Estimates, from a fitted model

Columns: ML-estimated band gap E_g [eV]; ML-estimated formation enthalpy [eV/at.]; ML-estimated Young's modulus [GPa]
Ge₀.₅₅Sn₀.₄₅S is 1.37 -0.46 48.3
GdPrO₃ is 5.19 -3.76 167
Tl₆Ni(TeO₅)₂ is 2.41 -1.02 58
RbSn₀.₃₆Ge₀.₆₄Br₃ is 2.24 -1.26 17.7
Zn0.94Cd0.06Te is 2.22 -0.59 59
CCl₈Ga₂O₄Re is 2.95 -1.27 16.4
Ho₀.₇₁Ca₀.₂₉MnO₃ is 1.48 -2.93 207
K₃AlSb₂ is 1.21 -0.54 21.1
Cs₂SnBr₁.₅₃Cl₄.₄₇ is 3.97 -1.72 14.0
TbTe₀.₄TlS₁.₆ is 1.65 -1.55 61
Al₄PbO₇ is 5.02 -3.03 117
NdAgSe₂ is 1.65 -1.40 63
Mg₂.₇Ba₀.₃N₂ is 2.83 -0.90 186
Pr₃Bi₃As₄Se₁₅ is 0.79 -0.78 51
Co₀.₃Sn₀.₇S₂ is 1.45 -0.49 67
InAgTeSe₄ is 1.42 -0.26 32.5